Machine-learning estimates, not calculations

According to ML-estimated HSE06, the Fe_i defect in the first coordination shell of the La_Hf substitutional defect in baddeleyite-type HfO2 has an energy gain upon La_Hf(-1) + Fe_i(+1) → La_Hf–Fe_i(0) of 0.51 eV.
According to estimated HSE06, a Ge_In substitution paired with substitutional Y on the In sublattice in InGaZnO4 (space group P2/m) (an ordered alloy) has an energy lowering upon pairing, Ge_In(+1) + Y_In(0) → Ge_In–Y_In(+1) of 0.1 eV.
According to ML-estimated HSE06, a N atom occupying a Si site beside substitutional As on the C sublattice in 4H-SiC has an energy lowering upon pairing, As_C(+1) + N_Si(0) → As_C–N_Si(+1) of 1.2 eV.
At the ML-estimated HSE06 level, the Hf_Ga-N_As complex in In0.5Ga0.5As, with In and Ga in alternate (001) planes (the real alloy is mostly random) shows a complex binding energy, Hf_Ga(+1) + N_As(0) + e⁻ → Hf_Ga–N_As(0) of 0.32 eV.
According to ML-predicted HSE06, Ba on Si's site next to Ga on Si's site in alpha-quartz SiO2 has a pair binding energy at total charge -2 of -0.12 eV.
According to ML-predicted HSE06, a single Mn interstitial directly beside one H atom in an interstitial position in zinc-blende CdTe has an association energy for H_i(+1) + Mn_i(0) → H_i–Mn_i(+1) of 0.54 eV.
According to estimated HSE06, P on O's site next to interstitial H in monoclinic Ga2O3 has a binding energy (positive if they attract) (P_O(+5) + H_i(+1) → P_O–H_i(+6)) of -1.34 eV.
According to ML-predicted HSE, vanadium at an interstitial site next to Na at an interstitial site in hexagonal lanthanum(III) oxide (space group P-3m1, no. 164) has a binding energy Eb ((Na_i–vanadium_i)[5+] from Na_i[1+] + vanadium_i[4+], energy cost of separating the pair) of -0.3 eV.
According to ML-estimated HSE06, the Ca_In substitutional defect as a nearest neighbour of substitutional Be on the In site in bixbyite In2O3 has a binding energy (attraction positive) for Be_In(-1) + Ca_In(-1) → Be_In–Ca_In(-2) of -0.19 eV.
According to ML-predicted HSE06, Br at a site normally held by P directly beside one O atom in an interstitial position in zinc-blende GaP has a pair binding energy for a Fermi level at the conduction band's bottom of 0.27 eV.
According to surrogate HSE06, the first-neighbour pair formed by Re substituting for Hf and the La-on-Hf substitution in Hf0.5Zr0.5O2 in hafnia's polar orthorhombic form, with Hf and Zr in alternate (001) planes has a binding energy (Fermi level at the host's own trapped hole's level) of -0.05 eV.
At the ML-estimated HSE06 level, Be on the Sn site next to a Fe atom occupying a Sn site in tetragonal rutile SnO2 shows a binding energy of the neutral pair of 1 eV.
According to estimated HSE06, a complex of a strontium atom occupying a boron site and a strontium atom occupying a boron site in h-BN has an association energy for Sr_B(-1) + Sr_B(-1) → Sr_B–Sr_B(-2) of 0.2 eV.
According to estimated HSE06, a complex of substitutional aluminum on the carbon sublattice and strontium at a carbon site in diamond has a charge-neutral pair binding energy of 4.79 eV.
According to surrogate HSE06, the first-neighbour pair formed by Be at a site normally held by Al and La on the Al sublattice in α-Al2O3 (space group R-3c) has a binding energy with the Fermi level at mid-gap of 0.38 eV.
According to ML-HSE06, Cl on O's site next to interstitial Na in periclase (MgO) has a binding energy evaluated at mid-gap of -0.32 eV.
According to surrogate HSE06, an interstitial K atom with one Ca atom in place of a host Zr atom as its nearest neighbour in monoclinic ZrO2 has a pair binding energy (Ca_Zr(-2) + K_i(+1) → Ca_Zr–K_i(-1)) of 0.72 eV.
At the surrogate HSE06 level, B on Ti's site next to C on O's site in tetragonal SrTiO3 (space group I4/mcm) shows a binding energy (positive if they attract) (Fermi level at the host's own trapped hole's level) of 1.75 eV.
At the ML-predicted HSE06 level, the C_O-Si_Ge complex in alpha-quartz GeO2 (space group P3121) shows a binding energy of the +4 complex of 0.61 eV.
At the ML-HSE06 level, a single Si atom replacing Se and a vacant Se site side by side in bulk 2H-WSe2 shows a pair binding energy at total charge -2 of 0.25 eV.
According to ML-estimated HSE06, a H atom at an interstitial site beside Y in place of one Ga atom in zinc-blende GaAs has a defect-pair binding energy for Y_Ga(0) + H_i(+1) → Y_Ga–H_i(+1) of 0.3 eV.
At the ML-HSE06 level, a gallium vacancy beside substitutional silicon on the gallium sublattice in wurtzite GaN shows a neutral complex dissociation energy of 2.66 eV.
According to surrogate HSE06, a Cu interstitial paired with a H atom at an interstitial site in diamond cubic Si (space group Fd-3m) has a binding energy of the 0 complex of 1.29 eV.
According to ML-predicted HSE06, a nearest-neighbor pair of a Cl atom at an interstitial site and a Mn_Ga substitution in zinc-blende GaSb (space group F-43m) has a complex binding energy for total charge -1 of 0.46 eV.
At the ML-predicted HSE06 level, an extra N atom between lattice sites as a nearest neighbour of Ag on the Zn sublattice in zinc-blende ZnS shows a binding energy for all-neutral constituents of 1.15 eV.
At the ML-estimated HSE06 level, a complex of Ga replacing a Si atom and N in place of one Si atom in beta-Si3N4 (space group P63/m) shows an energy lowering upon pairing, Ga_Si(-1) + N_Si(-4) → Ga_Si–N_Si(-5) of -1.55 eV.
At the estimated HSE06 level, a complex of substitutional Ba on the Al sublattice and Cl replacing a N atom in wurtzite AlN shows a binding energy (positive if they attract) (Ba_Al(-1) + Cl_N(+1) → Ba_Al–Cl_N(0)) of 1.22 eV.
According to ML-HSE06, the F_i-Ni_i pair in anatase (TiO2) has a binding energy, neutral complex from neutral partners of 2.47 eV.
At the estimated HSE06 level, the Cd_Al-Hf_Al pair in rhombohedral LaAlO3 (space group R-3c) shows a binding energy of the complex formed via Cd_Al(+1) + Hf_Al(+1) → Cd_Al–Hf_Al(+2) of 0.04 eV.
At the ML-predicted HSE06 level, a vacant Ca site beside a P atom occupying a Ca site in fluorite CaF2 shows a charge-conserving binding energy for P_Ca(-1) + v_Ca(-2) → P_Ca–v_Ca(-3) of -0.23 eV.
According to surrogate HSE06, the C_Ge-F_i pair in zinc-blende SiGe (space group F-43m) (an ordered alloy) has a binding energy for all-neutral constituents of 0.34 eV.
According to estimated HSE06, an interstitial Co atom and an empty Si lattice site side by side in zircon, ZrSiO4 has a pair binding energy at total charge -1 of 5.38 eV.